Crystal, Space group, System, Theory, Remark, Result
Cu4YLa3S6O2(010) surface, C2/m, -, ML-r²SCAN+rVV10, -, ionization energy 4.27 eV
dihafnium sulfide, P6_3/mmc, "S_i migration, path: the easiest", ML-r²SCAN on a learned potential's paths, -, migration barrier 2.07 eV
NiCo, P4/mmm, "neutral vacancy on the Co sublattice (V_Co), Co-rich", ML-DFT (r2SCAN), -, formation energy 1.78 eV
Ti2CoSrO6, P4_2/nmc, -, ML-r²SCAN+U, without LO-TO splitting, highest zone-center phonon 802 cm⁻¹
Nb3Ga2Br9, C2/m, -, ML-r²SCAN+rVV10, -, shear modulus 8.8 GPa
monolayer WSe2 on TiC(100), -, -, ML-r²SCAN+rVV10, -, unrelaxed work of separation 0.43 J/m²
Cu3Au(111)/La2SiO5(100), -, -, ML-r²SCAN+rVV10, this method failed a lab check, work of separation 0.91 J/m²
Al5Pt5Y2, Pmmm, -, ML-DFT (r2SCAN), -, plasma frequency 4.63 eV
Au2Bi/InP(100) interface, -, -, ML-DFT (r2SCAN), -, interface energy 0.39 J/m²
RhSnTe, Pca21, -, ML-r²SCAN+rVV10, -, shear modulus 55 GPa
Ni4CoVS8, F-43m, -, ML-hybrid DFT (HSE06), -, estimated band gap 0.00 eV
SnTe, Pnma, Cr on Sn's site, ML-r²SCAN+rVV10 with HSE06 band edges, further charges may be stable, transition level above valence band (0/-1) 0.29 eV
Au(111) on ThO2(111) (fluorite structure), -, -, ML-r²SCAN+rVV10 with HSE06 band edges, -, electron barrier 3.35 eV
NiB(010)/AgGaS2(101) stack, -, -, ML-r²SCAN+rVV10 with HSE06 band edges, this method failed a lab check, electron barrier 1.14 eV
Ta2La2SrN6(101) surface, I4/mmm, from the bulk band edges, ML-hybrid DFT (HSE06), -, ionization energy 3.75 eV
VRh3(111)/SrMg(111) stack, -, -, ML-r²SCAN+rVV10, this method failed a lab check, work of separation 2.78 J/m²
Sr7ZrB6O18(31-42) surface, R-3, from the bulk band edges, ML-DFT (r2SCAN), -, ionization energy 5.84 eV
Be7Co4Ta3B, Fm-3m, -, ML-DFT (r2SCAN), -, shear modulus 133 GPa
"InAs/InAlP (In content 87.5%) interface, pseudomorphic on In0.375Al0.625As(001)", -, -, ML-HSE06 with spin–orbit coupling, this method failed a lab check, electron barrier from the first layer into the second 0.66 eV
Al4Pd15Y, P4/mmm, -, ML-DFT (r2SCAN), -, formation energy -0.66 eV per atom
interface between Si0.6Zr0.4O2 and InGaAs2, -, -, ML-r²SCAN with hybrid band edges, a learned potential made the glass; this method failed a lab check, electron barrier 3.59 eV
AlCu2BS4, I-4, "Al antisite on the Cu site (Al_Cu), in the growth that favours it most", ML-r²SCAN with HSE06 band edges, further charges may be stable, formation energy with Fermi level in mid gap 3.32 eV
AuMo5Al2TaZr, R3m, -, ML-DFT (r2SCAN), -, shear modulus 79 GPa
amorphous SiO2/HfO2 with an oxide layer of 75% Al and 25% Y, -, -, ML-DFT (r2SCAN), a learned potential made the glass; this method failed a lab check; the HfO2 is largely crystalline, threshold shift -0.021 V
"Nb3Ta/Al2O3, with 2 O/nm² at the interface", -, -, ML-DFT (r2SCAN), a learned potential made the glass, unrelaxed work of separation 2.67 J/m²
Te3H32SeS30, P-1, -, ML-r²SCAN+rVV10, -, hole mass 7.5 m_e
Cd(10-10)/single-layer PtTe2 junction, -, -, ML-r²SCAN+rVV10 with HSE06 band edges, this method failed a lab check, electron barrier 0.66 eV
TiN(100)/NbB(010) stack, -, -, ML-r²SCAN+rVV10, this method failed a lab check, work of separation 3.18 J/m²
LaTe/4H-SiC(000-1) interface, -, -, ML-DFT (r2SCAN), -, interface energy 1.92 J/m²
MgAu3Ba4, Pmm2, -, ML-DFT (r2SCAN), -, plasma frequency 2.89 eV
LiH(100)/CaHI(001) heterojunction, -, -, ML-r²SCAN+rVV10 with HSE06 band edges, -, valence offset (film less substrate) 1.73 eV
As33Se67 glass, -, -, ML-r²SCAN+D3, a learned potential made the glass, formation energy 0.00 eV/atom